Machine-learning estimates, not calculations

According to ML-predicted DFT-HSE06, the Fe-Te pair (Fe_{Zr}–Te_{O}) in baddeleyite (zirconia) (remark: shallow levels aren't counted) has a (+5/+6) level relative to the valence band maximum of 0.47 eV. According to estimated DFT-HSE06, the Al-P pair (Al_{Zr}–P_{Zr}) in HZO in Pc, No. 7 (ordered alloy phase) (remark: shallow levels aren't counted) has a (-2/0) level relative to the valence band maximum of 4.5 eV. According to surrogate DFT-HSE06, the N-F pair (N_{O}–F_{i}) in monoclinic gallium oxide (remark: shallow levels aren't counted) has a (-2/-1) level relative to the valence band maximum of 2.93 eV. At the surrogate DFT-HSE06 level, the W-Cu pair (W_{Mo}–Cu_{i}) in molybdenite (molybdenum disulfide) in P63/mmc, No. 194 (remark: shallow levels aren't counted) shows an acceptor ionization energy (-1/0) of 1.42 eV. At the estimated DFT-HSE06 level, Al on Ca's site next to B on Ca's site in CaF2 in Fm-3m (remark: shallow levels aren't counted) shows an acceptor ionization energy (-1/0) of 8.16 eV. According to ML-predicted DFT-HSE06, the B-Fe pair (B_{C}–Fe_{i}) in 4H-silicon carbide in P63mc, No. 186 (remark: shallow levels aren't counted) has a (0/+1) level relative to the valence band maximum of 1.23 eV. At the surrogate DFT-HSE06 level, the Mo-Be pair (Mo_{W}–Be_{i}) in 2H-tungsten diselenide in P63/mmc, No. 194 (remark: shallow levels aren't counted) shows a (+1/+2) level relative to the valence band maximum of 0.96 eV. At the ML-DFT-HSE06 level, the Mn-Sr pair (Mn_{Hf}–Sr_{Hf}) in monoclinic hafnium oxide in P21/c, No. 14 (remark: shallow levels aren't counted) shows a (+1/+2) level relative to the valence band maximum of 0.36 eV. According to ML-estimated DFT-HSE06, the C-Sn pair (C_{Al}–Sn_{Al}) in α-alumina in R-3c, No. 167 (remark: shallow levels aren't counted) has a (0/+1) level relative to the valence band maximum of 4.43 eV. According to estimated DFT-HSE06, the Zr-Li pair (Zr_{Ge}–Li_{i}) in α-quartz germanium dioxide (remark: shallow levels aren't counted) has a (-1/+1) level relative to the valence band maximum of 4.8 eV. At the ML-DFT-HSE06 level, C on Si's site next to I on O's site in alpha-quartz SiO2 in P3221 (remark: shallow levels aren't counted) shows an acceptor ionization energy (-1/0) of 6.09 eV. According to ML-predicted DFT-HSE06, the Sc-Fe pair (Sc_{Si}–Fe_{i}) in c-silicon (remark: shallow levels aren't counted) has a (0/+1) level relative to the valence band maximum of 0.29 eV.